Machine-learning estimates, not calculations

| Crystal | Space group | System | Method | Remark | Result |
|---|---|---|---|---|---|
| 3C-SiC | F-43m, No. 216 | vanadium interstitial next to a Cl interstitial | ML-predicted HSE | shallow levels aren't counted | ε(+2/+3) − Ev 0.41 eV |
| monoclinic HfO2 | P21/c | nearest-neighbor pair of Y at a Hf site and S at an O site | surrogate HSE06 | - | energy lowering upon pairing, S_O(+6) + Y_Hf(-1) → S_O–Y_Hf(+5) 1.65 eV |